Rough figures, taken from calculations and perturbed at random

approximate HSE06 predicts that a Mg vacancy defect complexed with substitutional Li on the Mg site in rock-salt MgO has a (-2/-1) CTL above the VBM of 1.28 eV. approximate HSE06 gives Si on Al's site next to a vacancy of Al in α-Al2O3 (R-3c) (remark: Si_Al–v_Al(+3) can rearrange into a lower defect; the host may rearrange around Si_Al–v_Al(+3); Si_Al–v_Al(+2) can rearrange into a lower defect; the host may rearrange around Si_Al–v_Al(+2); Si_Al–v_Al can rearrange into a lower defect) a (+2/+3) CTL above the VBM of 0.2 eV. approximate HSE06 gives a Si vacancy defect complexed with substitutional Al on the Si site in 4H-SiC (remark: Al_Si–v_Si(-4) may not be converged; Al_Si–v_Si can rearrange into a lower defect) a (-4/-3) CTL above the VBM of 2.3 eV. approximate HSE06 gives Li at an interstitial site complexed with substitutional C on the O site in baddeleyite-type HfO2 a (0/+1) CTL above the VBM of 2.77 eV. approximate HSE06 predicts that substitutional O on the As site complexed with substitutional Be on the Ga site in cubic GaAs (remark: the host may rearrange around Be_Ga–O_As(-2)) has a (-2/0) CTL above the VBM of 0.61 eV. approximate HSE06 predicts that substitutional Si on the B site complexed with substitutional Be on the B site in hexagonal BN (remark: Be_B–Si_B(-2) may not be converged) has a (-2/0) CTL above the VBM of 4.19 eV. approximate HSE06 gives an oxygen divacancy in bixbyite Y2O3 a (-1/0) CTL above the VBM of 5.3 eV. approximate HSE06 predicts that substitutional Ge on the Ga site complexed with substitutional Ge on the Ga site in beta-Ga2O3 (C2/m, monoclinic) (remark: at or just beyond a band edge in HSE06) has a (0/+2) CTL above the VBM of 3.97 eV. approximate HSE06 predicts that Be on Al's site next to Zn on Al's site in wurtzite AlN (P63mc) has a (-2/-1) CTL above the VBM of 1.52 eV. approximate HSE06 gives substitutional C on the N site complexed with substitutional Al on the Si site in beta-Si3N4 (P63/m, hexagonal) a (-2/-1) CTL above the VBM of 3.06 eV. approximate HSE06 gives substitutional Y on the Zr site complexed with substitutional Nb on the Zr site in monoclinic ZrO2 a (-1/0) CTL above the VBM of 3.99 eV. approximate HSE06 predicts that a Si vacancy defect complexed with substitutional C on the Si site in zinc-blende SiGe (F-43m, cubic) (compositionally ordered alloy) (remark: C_Si–v_Si(-2) can rearrange into a lower defect; C_Si–v_Si(-3) can rearrange into a lower defect; C_Si–v_Si can rearrange into a lower defect; at or just beyond a band edge in HSE06) has a (-3/-2) CTL above the VBM of 0.84 eV. approximate HSE06 gives As on N's site next to Ca on Ga's site in wurtzite GaN (P63mc) (remark: As_N–Ca_Ga can rearrange into a lower defect) a (+1/+2) CTL above the VBM of 0.82 eV. approximate HSE06 gives an O vacancy defect complexed with substitutional Cl on the O site in copper oxide (Cu2O) (Pn-3m, cubic) a (0/+1) CTL above the VBM of 1.62 eV. approximate HSE06 predicts that a silicon–oxygen divacancy in alpha-quartz SiO2 (remark: v_O–v_Si(-2) may not be converged) has a (-2/-1) CTL above the VBM of 3.2 eV. approximate HSE06 gives an oxygen divacancy in hexagonal GeO2 a (-1/0) CTL above the VBM of 5.05 eV. approximate HSE06 predicts that C on Si's site next to Sb on Si's site in diamond cubic Si (Fd-3m) has a (0/+1) CTL above the VBM of 1.29 eV. approximate HSE06 predicts that La on Hf's site next to interstitial H in HfSiO4 (I41/amd) has a (-2/0) CTL above the VBM of 5.62 eV. approximate HSE06 predicts that a Mo vacancy defect complexed with substitutional Cl on the S site in 2H-MoS2 (remark: Cl_S–v_Mo(-3) may not be converged) has a (-3/-2) CTL above the VBM of 1.32 eV. approximate HSE06 gives substitutional La on the Zr site complexed with substitutional Al on the Si site in zircon (ZrSiO4) a (-2/-1) CTL above the VBM of 0.88 eV. approximate HSE06 predicts that substitutional N on the O site complexed with substitutional F on the O site in cubic Sc2O3 has a (-1/0) CTL above the VBM of 5.81 eV.